* Be27OS26 (R3): ML-HSE06 hybrid DFT predicted VBM–CBM gap 4.33 eV
* K2Ge2Se3 (C2/m): ML-GW (G0W0@r²SCAN) predicted VBM–CBM gap 1.88 eV
* ThCe2B6C3 (R-3m): ML-HSE06 hybrid DFT predicted VBM–CBM gap 0.00 eV
* Fe4CuO7 (P21/m): ML-HSE06 hybrid DFT predicted VBM–CBM gap 2.82 eV
* TlMoAs3O12 (R-3): ML-HSE06 hybrid DFT predicted VBM–CBM gap 3.14 eV
* Tl2ZnAs2Cl2 (P1): ML-HSE06 hybrid DFT predicted VBM–CBM gap 1.24 eV
* SnAuCe (P63mc): ML-HSE06 hybrid DFT predicted VBM–CBM gap 0.00 eV
* TaNb9GeIrS24 (Pmmm): ML-HSE06 hybrid DFT predicted VBM–CBM gap 0.00 eV